Machine-learning estimates, not calculations

crystal; theory; remark; result
Fd-3m LuRh2(111) on Fm-3m K2Te(111); ML-r2SCAN+rVV10; this method failed a lab check: work of separation; ideal work of separation (W_sep) 0.8 J m-2
P4/mmm NbIr(110) on Fd-3m YIr2(110); ML-r2SCAN+rVV10; -; ideal work of separation (W_sep) 4.7 J m-2
AlGaAs2(100) [zincblende (110)] on copper cadmium tin sulfide (001); ML-r2SCAN+rVV10; -; ideal work of separation (W_sep) 0.5 J m-2
thorium monotelluride (100) on Ru5Si3(100); ML-r2SCAN+rVV10; -; ideal work of separation (W_sep) 5.1 J m-2
Ta2GaC(0001) on Ru2Si(001); ML-r2SCAN+rVV10; -; ideal work of separation (W_sep) 5.3 J m-2
P-3m1 Sc2C(10-10) on I-4 Ti3Ge(101); ML-r2SCAN+rVV10; -; ideal work of separation (W_sep) 2.9 J m-2
Cu(111) on Ca-ended CaTiO3(010) (orthorhombic perovskite structure); ML-r2SCAN+rVV10; this method failed a lab check: a work of adhesion's change between two substrates; separation work 0.9 J m-2
Pm-3m YMg(110) on Pm-3m ScPt(110); ML-r2SCAN+rVV10; -; ideal work of separation (W_sep) 2.2 J m-2
P-62m Pd2Si(10-10) on P63/mmc Os(0001); ML-r2SCAN+rVV10; -; ideal work of separation (W_sep) 4.1 J m-2
Pm-3n Nb3Sn(100) on P2/c InTaO4(110); ML-r2SCAN+rVV10; this method failed a lab check: work of separation; ideal work of separation (W_sep) 2.5 J m-2
nickel monoaluminide (110) on NdGa2(0001); ML-r2SCAN+rVV10; -; ideal work of separation (W_sep) 2.7 J m-2
zinc chloride (100) on rubidium hexachloroplumbate (111); ML-r2SCAN+rVV10; -; ideal work of separation (W_sep) 0.4 J m-2